In place of calculations or measurements, all entries below give a machine-learned model's estimate of what the named method would yield. Some random noise has been added.

For a single O interstitial where Sr meets Ge(111) (remark: an idealized interface), we find the estimated r²SCAN solute segregation energy (energy with the dopant at its preferred interface site less that with it in the semiconductor) to be -3.3 eV.
The estimated r²SCAN number for the interface segregation energy of one Hf atom in an interstitial position at the buried interface of Cr3Ga-covered Si(110) (remark: an idealized interface) is about -3.39 eV.
For a single Zn atom replacing Si at the interface of Pd3B (relaxed from COD 1511295) on Si(001) (remark: an idealized interface), the solute segregation energy (energy with the dopant at its preferred interface site less that with it in the semiconductor) expected from estimated r²SCAN is -1.9 eV.
Turning to an extra N atom between lattice sites at the interface of Si(111) with an overlayer of Mg (remark: an idealized interface), the estimated r²SCAN interfacial segregation energy (energy at the preferred interface site, taking the semiconductor interior as zero) amounts to -3.0 eV.
The segregation energy (final minus initial energy as the dopant leaves the semiconductor interior for the best interface site) that estimated r²SCAN assigns to substitutional Se on the Si site sitting between the CoSi film and the Si(111) surface (remark: an idealized interface) is about -1.71 eV.
